Surrogate-model predictions

rutile GeO2 (P42/mnm), K on Ge's site next to Mg on Ge's site by ML-HSE06 => complex binding energy for total charge -4 -0.69 eV
rock-salt MgO, interstitial cobalt beside magnesium in place of one oxygen atom by ML-estimated HSE06 => stabilization energy of the pair in Mg_O(+2) + Co_i(+2) → Mg_O–Co_i(+4) -0.54 eV
silicon, nearest-neighbor pair of a Ni_i interstitial and interstitial N by ML-predicted HSE06 => complex binding energy with E_F at mid-gap 0.76 eV
hexagonal boron nitride, complex formed by a vanadium interstitial and substitutional sulfur on the nitrogen site by ML-predicted HSE => association energy for E_F = E_v + E_g/2 (> 0 is attractive) -0.55 eV
4H-SiC, interstitial Cr next to interstitial F by surrogate HSE06 => binding energy of the pair in charge state -1 0.64 eV
c-In2O3, complex of a Nb atom occupying an In site and S at an O site by ML-estimated HSE06 => binding energy of the complex formed via Nb_In(+2) + S_O(+2) → Nb_In–S_O(+4) -1.12 eV
SiGe, ordered as zinc blende (the real alloy is random), B_Ge-Ga_Ge pair by ML-predicted HSE06 => binding energy when E_F lies at the valence band's top -0.29 eV
monoclinic HfO2, 1NN complex of Fe at a site normally held by Hf with the Ti-on-Hf substitution by ML-predicted HSE06 => binding energy (positive if they attract) (between neutral defects) 0.11 eV
low quartz (SiO2), Te on O's site next to a vacancy of Si by ML-estimated HSE06 => neutral binding energy 8.18 eV
monoclinic ZrO2 (P21/c), In at a Zr site beside C in place of one O atom by ML-HSE06 => binding energy associated with C_O(+6) + In_Zr(-1) → C_O–In_Zr(+5) 1.72 eV
wurtzite GaN, Cl in place of one N atom paired with a Cu_Ga substitution by ML-estimated HSE06 => binding energy for Cl_N(+2) + Cu_Ga(-1) → Cl_N–Cu_Ga(+1) 1.8 eV
zincite (ZnO), As substituting for O next to N replacing an O atom by ML-predicted HSE06 => binding energy (positive if they attract) (Fermi level at mid-gap) 1.03 eV
beta-Ga2O3, Mg_Ga-W_Ga complex by ML-estimated HSE06 => energy lowering upon pairing, Mg_Ga(-1) + W_Ga(0) → Mg_Ga–W_Ga(-1) 0.03 eV
alpha-Al2O3 (R-3c), Si_O-Y_Al pair by ML-estimated HSE06 => binding energy (positive if they attract) (between neutral defects) 0.52 eV
2H-AlN, complex of a cobalt interstitial and a lithium interstitial by ML-predicted HSE06 => reaction energy gain for Co_i(0) + Li_i(+1) → Co_i–Li_i(+1) 0.36 eV
CuAu-I ordered InGaAs2, Al_In-Hf_In complex, an ordered alloy by estimated HSE06 => binding energy evaluated at the conduction band's bottom -0.05 eV
C (Fd-3m), S_C-Cr_i complex by estimated HSE06 => binding energy for S_C(0) + Cr_i(-1) → S_C–Cr_i(-1) 3.34 eV
InGaZnO4 (P2/m), 1NN complex of La at a site normally held by Zn with an interstitial Co atom, an ordered alloy by ML-estimated HSE06 => binding energy in the neutral charge state -0.32 eV